Task: estimate the ML-HSE result for Hf7Zn2O16 [R-3].
Answer: static k value 21.2

Task: estimate the ML-B3LYP result for YPtNbO6 [Pna21].
Answer: static k value 19.2

Task: estimate the ML-r2SCAN+U and HSE06 result for Cu3MnNb2O9 [P-3m1].
Answer: static k value 58.8

Task: estimate the ML-HSEsol result for MgGeHf2S6 [Pmn2_1].
Answer: static k value 26.3

Q: What does ML-r2SCAN+U and HSE06 give for BaCaCr(PO4)2 [P-1]?
A: The static k value is 9.5.

Task: estimate the ML-r2SCAN+U and HSE06 result for CdCr2P4O14 [I-42d].
Answer: static k value 7.9

Q: What does ML-r²SCAN give for Ca6Hf2N6ClF [Fm-3m]?
A: The static k value is 29.3.

Q: What does ML-r2SCAN+rVV10 and PBEsol+U give for ordered CrAsSe0.5S3.5 [P1]?
A: The static k value is 11.4.

Task: estimate the ML-r²SCAN result for Ca2MgC6O6N6 [R-3].
Answer: static k value 8.4

Task: estimate the ML-r2SCAN+U and HSE06 result for Sr2TaVO6 [I4/m].
Answer: static k value 26.0

Task: estimate the ML-HSE result for SnHfMg2Si2O10 [P2_1/c].
Answer: static k value 10.8

Q: What does ML-r2SCAN and HSE06 give for RuAgF6 [R-3]?
A: The static k value is 6.03.

Q: What does ML-r2SCAN and r2SCAN+rVV10 give for NiCa25S24 [Immm]?
A: The static k value is 12.2.

Q: What does ML-r2SCAN and r2SCAN+rVV10 give for Ca2SrS3 [Immm]?
A: The static k value is 11.0.

Task: estimate the ML-r²SCAN result for Y6GdLaN8 [Cm].
Answer: static k value 78

Task: estimate the ML-r²SCAN result for CdSnP25Rh3 [Cmcm].
Answer: static k value 18.0

Task: estimate the ML-r²SCAN result for MgAg2SiTe4 [I-42m].
Answer: static k value 10.0

Task: estimate the ML-HSE result for Al7YSc4Lu4O24 [P-1].
Answer: static k value 19.6

Q: What does ML-r2SCANh give for Al32O47 [C2]?
A: The static k value is 8.9.

Task: estimate the ML-r2SCANh result for Mn3Ge2Te2P6S18 [P-1].
Answer: static k value 9.3

Task: estimate the ML-r2SCAN+rVV10 and HSE06 result for C26H16F8P2 [P-1].
Answer: static k value 3.62

Q: What does ML-r²SCAN give for NaF2O6 [Fdd2]?
A: The static k value is 4.92.

Task: estimate the ML-r2SCAN and r2SCAN+rVV10 result for GaNa3Br2F6 [P-1].
Answer: static k value 6.13

Q: What does ML-r2SCANh give for TiRb2Cl4F2 [C2/m]?
A: The static k value is 7.4.